{"formula": "orthorhombic barium palladium arsenide (BaPd2As3)", "sg": "#63", "xc": "ML-r2SCAN meta-GGA", "ħω_p [eV]": 3.12}
{"formula": "trigonal Sr2Ca4N3Cl3", "sg": "#164", "xc": "ML-HSE06 hybrid DFT", "predicted band-gap energy [eV]": 3.17}
{"formula": "monolayer PdS2 on TaC(100)", "xc": "ML-r2SCAN+rVV10 with HSE06 band edges", "remark": "this method failed a lab check", "electron barrier height [eV]": 0.62}
{"formula": "amorphous C45Ta22H30N3 at 2.744 g/cm³", "xc": "ML-r2SCAN+rVV10", "remark": "a learned potential made the glass", "modulus of elasticity [GPa]": 366}